Ta2V2Cr3C9 (P4mm) / ML-r²SCAN / G 208 GPa
Pm-3m SrTl(100) on I41/a SrMoO4(001) / ML-r2SCAN+rVV10 (remark: this method failed a lab check) / work of separation W$_{sep}$ 0.98 J/m²
Br1 Cl5 Ga2 (P$\bar{1}$) / ML-r2SCAN+rVV10 / effective mass of holes 6.2 m₀
Ag1 Co3 Li1 (Pm$\bar{3}$m) / ML-GGA-PBEsol / ρ(300 K) 5.9 micro-ohm cm